Estimated by a model fitted to DFT

crystal & method & remark & work of separation [J/m²] \\
\hline
Ti2AlN(10-10)/TaRu(110) stack & surrogate r2SCAN+rVV10 & - & 2.58 \\
V3B4(110)/TbAs(100) stack & surrogate r2SCAN+rVV10 & - & 2.13 \\
Immm LiC(011) on Fdd2 Ag2O3(010) & surrogate r2SCAN+rVV10 & - & 1.92 \\
trigonal SiO2(01-11)/CaCrO4(100) stack & surrogate r2SCAN+rVV10 & - & 1.28 \\
YPt2(110)/Ni3C(10-14) stack & surrogate r2SCAN+rVV10 & - & 3.86 \\
Mo(111)/V(110) stack & surrogate r2SCAN+rVV10 & - & 4.91 \\
Bi2Te2S(0001)/SrAgP(10-12) stack & surrogate r2SCAN+rVV10 & - & 0.67 \\
Nb4N5(001)/TaC(100) stack & surrogate r2SCAN+rVV10 & - & 2.17 \\
Ta2N(0001)/SrGeTeO6(11-20) stack & surrogate r2SCAN+rVV10 & this method failed a lab check: work of separation & 5.19 \\
LaGa2(10-12)/NdTe(100) stack & surrogate r2SCAN+rVV10 & - & 1.4 \\
Ba2HfS4(001)/K2Te(110) stack & surrogate r2SCAN+rVV10 & - & 0.33 \\
Ni3Se2(01-12)/Pt2Si3(0001) stack & surrogate r2SCAN+rVV10 & - & 1.02 \\
Ti3AlC(100)/Ca2Ge(100) stack & surrogate r2SCAN+rVV10 & this method failed a lab check: work of separation & 1.52 \\
Fm-3m Al(100) on R-3m NaYS2(0001) & surrogate r2SCAN+rVV10 & this method failed a lab check: work of separation & 0.28 \\
Al(001) bonded to Mo-terminated SrMoO3(001) & surrogate r2SCAN+rVV10 & this method has passed no lab check, and failed one on pairs that react & 2 \\
P63/mmc Ti(10-10) on R-3m Bi(01-15) & surrogate r2SCAN+rVV10 & - & 2.39 \\